Estimates from a network trained on simulations for materials that may not exist

Fe(110) on Li3PO4(010) (lithiophosphate structure) by ML-r²SCAN+rVV10 with HSE06 band edges → electron barrier height 3.86 eV